Machine-learning estimates

Bi2PbO5 (space group C2/c, no. 15) | ML-DFT (r2SCAN) | ε(0) 44.6
C11H13N5O5 (space group P1) | ML-DFT (r2SCAN) | ε(0) 4.20
NbSCl3 (space group P2/c, no. 13) | ML-r2SCAN and r2SCAN+rVV10 | ε(0) 5.97
BaZr5O11 (space group P-3, no. 147) | ML-DFT (r2SCAN) | ε(0) 22.1
LuRhO3 perovskite | ML-r2SCAN+U, with HSE06's ε∞ | ε(0) 16.1
Ca2GeO4 (dicalcium germanate) (space group Cmcm, no. 63) | ML-DFT (r2SCAN) | ε(0) 9.5
Hf3TiNb4O12N4 (space group P1) | ML-hybrid DFT (HSE06) | ε(0) 26.9
Ba3Hf2O7 (space group I4/mmm) | ML-r2SCANh | ε(0) 28.9